| compound | space group | system | theory | remark | result |
|---|---|---|---|---|---|
| Sr2InO2Br | #166 | Va_Br, in the growth that favours it most | ML-r2SCAN with HSE06 band edges | further charges may be stable | E_form (EF at midgap) 1.27 eV |
| HgCd2TeS2 | #36 | Sb_Te, in the growth that favours it most | ML-r2SCAN+rVV10 with HSE06 band edges | further charges may be stable | E_form (EF at midgap) 1.04 eV |
| 3C-aluminium nitride | - | Mg_Al, in the growth that favours it most | ML-r2SCAN with HSE06 band edges | further charges may be stable | E_form (EF at midgap) 1.31 eV |
| Y3InO5S | #160 | N_O | an ML model of the study of a defect (r2SCAN, against HSE06's band edges) | further charges may be stable | defect formation energy (DFE) with EF at the center of the band gap, under defect-favoring growth conditions 2.95 eV |
| Zn2Si2As3P | #5 | C_P, in the growth that favours it most | ML-r2SCAN with HSE06 band edges | further charges may be stable | E_form (EF at midgap) 1.42 eV |
| dimercury(I) monofluorophosphate | #72 | Gd_P, in the growth that favours it most | ML-r2SCAN with HSE06 band edges | further charges may be stable | E_form (EF at midgap) 3.94 eV |
| CuHg2BSe4 | #82 | Cu_i | an ML model of the study of a defect (r2SCAN, against HSE06's band edges) | further charges may be stable | defect formation energy (DFE) with EF at the center of the band gap, under defect-favoring growth conditions 0.74 eV |
| CdZn2S3 | Cc | Sr on Cd's site, in the growth that favours it most | ML-r2SCAN with HSE06 band edges | further charges may be stable | E_form (EF at midgap) 1.41 eV |
| Tl2Ag2ThSe4 | #12 | Th_Ag, in the growth that favours it most | ML-r2SCAN with HSE06 band edges | further charges may be stable | E_form (EF at midgap) 2.35 eV |
| Mg5ZnO6 | #12 | Dy_Zn, in the growth that favours it most | ML-r2SCAN with HSE06 band edges | further charges may be stable | E_form (EF at midgap) 1.30 eV |
| magnesium dimolybdate | #14 | Cu_i | an ML model of the study of a defect (r2SCAN, against HSE06's band edges) | further charges may be stable | defect formation energy (DFE) with EF at the center of the band gap, under defect-favoring growth conditions 0.56 eV |
| Ba2ZnO3 | #15 | H_i | an ML model of the study of a defect (r2SCAN, against HSE06's band edges) | further charges may be stable | defect formation energy (DFE) with EF at the center of the band gap, under defect-favoring growth conditions 0.88 eV |
| Ba2SnAs4 | #122 | Ag_Sn, in the growth that favours it most | ML-r2SCAN+rVV10 with HSE06 band edges | further charges may be stable | E_form (EF at midgap) 0.97 eV |
| ZrAuIn | #216 | Va_Au, in the growth that favours it most | ML-r2SCAN with HSE06 band edges | further charges may be stable | E_form (EF at midgap) 2.12 eV |
| Cu3Al4PS6 | #146 | P_Al, in the growth that favours it most | ML-r2SCAN with HSE06 band edges | further charges may be stable | E_form (EF at midgap) 2.23 eV |
| calcium nitride fluoride | #227 | Mn_Ca, in the growth that favours it most | ML-r2SCAN with HSE06 band edges | further charges may be stable | E_form (EF at midgap) 0.28 eV |